Estimated by a model fitted to DFT

With ML-HSE06, we obtain for the complex formed by a Cl atom occupying an O lattice site and a N atom occupying an O lattice site in bixbyite In2O3 [Ia-3, cubic] (remark: shallow levels aren't counted) a (4+/3+) thermodynamic transition level above the valence band edge of 0.82 eV.

With ML-predicted HSE06, we obtain for the complex formed by a C atom occupying a Hf lattice site and a H interstitial in ordered Hf0.5Zr0.5O2 [Pc, monoclinic] (alloy with ordered site occupancy) (remark: shallow levels aren't counted) a (+/-) thermodynamic transition level above the valence band edge of 3.45 eV.

Calculations on Pd on Si's site next to interstitial Li in diamond cubic Si [Fd-3m] with ML-estimated HSE06 (remark: shallow levels aren't counted) yield a (0/-) thermodynamic transition level above the valence band edge of 0.92 eV.

With ML-estimated HSE06, we obtain for Be on Hf's site next to interstitial N in HfO2 [Pca21] (remark: shallow levels aren't counted) a (-/2-) thermodynamic transition level above the valence band edge of 3.35 eV.